# Values estimated by a neural network for real and hypothetical materials

formula	symmetry	case	method	lattice part of the thermal conductivity along c [W/m-K]
CaFe2O4-type La$_2$BaO$_4$	-	at 300 K	ML-r2SCAN+rVV10	1.55
Sn$_2$TaHf$_{14}$YLa$_2$O$_{39}$	Imma	at 300 K	ML-DFT-r2SCAN	3.11
Al8Cr2Ga4S19	P-1	at 300 K	ML-r2SCAN+rVV10	3.03
Li5NbO4	Pmmn	at 300 K	ML-r2SCAN+U	5.8
Al$_4$Sr$_3$O$_9$	R$\bar{3}$	at 300 K	ML-DFT-r2SCAN	2.14
HfCu$_2$Ba$_2$Se$_5$	C2/m	at 300 K	ML-r2SCAN+rVV10	1.14
FeMnTe$_2$As$_2$Se$_3$	P$\bar{4}$m2	at 300 K	ML-r2SCAN+rVV10	0.99
ZnRbP	P$\bar{6}$m2	at 300 K	ML-r2SCAN+rVV10	2.04
Zr$_3$MgO$_4$N$_2$	P1	at 300 K	ML-DFT-r2SCAN	9.0
Al$_6$Cs$_3$H$_{12}$Se$_4$Br	P6$_3$mc	at 300 K	ML-DFT-r2SCAN	0.73
BiCuSe$_2$	I4/mcm	at 300 K	ML-r2SCAN+rVV10	1.14
Nb$_4$Li$_3$O$_{12}$	P1	at 300 K	ML-DFT-r2SCAN	2.83
Ca$_3$N$_2$	R$\bar{3}$c	at 300 K	ML-DFT-r2SCAN	7.8
Al$_2$Te$_4$O$_{11}$	C2/c	at 300 K	ML-DFT-r2SCAN	3.8
Ag$_2$TeAlF$_6$	C2/m	at 300 K	ML-DFT-r2SCAN	1.33
K3Li3Ca4Zn2O9	P42/mnm	at 300 K	ML-DFT-r2SCAN	2.55
K2PtP2	Cmcm	at 300 K	ML-r2SCAN+rVV10	1.19
Mo$_2$BiCsO$_8$	P$\bar{3}$	at 300 K	ML-DFT-r2SCAN	0.49
AlMnSi	Pnma	at 300 K	ML-DFT-r2SCAN	22.3
FeYSr$_2$O$_5$	Cmc2$_1$	at 300 K	ML-r2SCAN+U	2.68
Pb$_2$MnZr$_2$Se$_7$	C2/c	at 300 K	ML-DFT-r2SCAN	0.65
Li$_2$Ge$_6$Bi$_4$OsO$_{21}$	P1	at 300 K	ML-DFT-r2SCAN	1.29
OsRb$_4$O$_4$	C2/m	at 300 K	ML-DFT-r2SCAN	1.02
FeAgO$_4$	C2/c	at 300 K	ML-DFT-r2SCAN	6.3
BBiF$_6$	R$\bar{3}$	at 300 K	ML-r2SCAN+U	1.25
Sr$_3$B$_2$N$_4$	P2$_1$2$_1$2$_1$	at 300 K	ML-DFT-r2SCAN	1.17
AuSeF	P4/nmm	at 300 K	ML-DFT-r2SCAN	1.87
MnI$_2$	R$\bar{3}$m	at 300 K	ML-r2SCAN+U+rVV10	0.63
PtTl$_2$Br$_4$	P4/mmm	at 300 K	ML-r2SCAN+rVV10	0.48
In$_2$Tl$_2$Te$_3$S	C2	at 300 K	ML-r2SCAN+rVV10	0.42
InZnBe$_{15}$SbO$_{19}$	P$\bar{1}$	at 300 K	ML-DFT-r2SCAN	4.2
V$_3$La$_3$Mg$_2$O$_{14}$	R$\bar{3}$m	at 300 K	ML-DFT-r2SCAN	2.41